Estimates for ideal, clean interfaces

Imma BaPbO3(121) on F-43m SiC(110) by ML-r2SCAN+rVV10 => work of interfacial separation 2.6 J/m²
ruthenium dioxide (100) on potassium triselenide (100) by ML-r2SCAN+rVV10 (remark: this method failed a lab check: work of separation) => work of interfacial separation 1 J/m²
TbHg(111) on iridium(100) by ML-r2SCAN+rVV10 => work of interfacial separation 4.4 J/m²
Nb$_{5}$B$_{6}$(010) on ZrRu(100) by ML-r2SCAN+rVV10 => work of interfacial separation 6.7 J/m²
Fm-3m TaC(100) on Fm-3m Rh(110) by ML-r2SCAN+rVV10 => work of interfacial separation 3.6 J/m²
Pa-3 PdAs2(110) on I41md NbP(001) by ML-r2SCAN+rVV10 => work of interfacial separation 3.2 J/m²
Nb$_{2}$Se(100) on molybdenum disilicide (001) by ML-r2SCAN+rVV10 => work of interfacial separation 2.4 J/m²
copper gallium diselenide (101) on silver gallium sulfide (101) by ML-r2SCAN+rVV10 => work of interfacial separation 1.4 J/m²
molybdenum(110) on tungsten diphosphide (010) by ML-r2SCAN+rVV10 => work of interfacial separation 3.4 J/m²
gallium phosphide (111)B on lead iodide (0001) by ML-r2SCAN+rVV10 => work of interfacial separation 0.2 J/m²
P63/mmc NbSe2(0001) on P4/nmm LaSF(001) by ML-r2SCAN+rVV10 (remark: this method failed a lab check: work of separation) => work of interfacial separation 0.3 J/m²
Sb$_{2}$Te(0001) on hafnium triselenide (001) by ML-r2SCAN+rVV10 (remark: this method failed a lab check: work of separation) => work of interfacial separation 0.3 J/m²
C2/m CoGe(110) on P-1 Nb2Se9(001) by ML-r2SCAN+rVV10 (remark: this method failed a lab check: work of separation) => work of interfacial separation 1.3 J/m²
Pnma Nb2C(100) on P21/m TiS3(10-1) by ML-r2SCAN+rVV10 (remark: this method failed a lab check: work of separation) => work of interfacial separation 3 J/m²
gold(111) on ThRh$_{3}$(111) by ML-r2SCAN+rVV10 => work of interfacial separation 3.2 J/m²
N-terminated antiperovskite-type Ti$_{3}$AlN(001)–CuAu(101) interface by ML-r2SCAN+rVV10 (remark: this method has passed no lab check, and failed one on pairs that react) => work of separation (WoS) 2.5 J/m²